compound	space group	theory	resistivity at 300 K [μΩ cm]
IrSmSb	Pnma, orthorhombic	ML-r2SCAN	59
Sc3Nb2BN6	P6/mmm	ML-PBEsol	33.4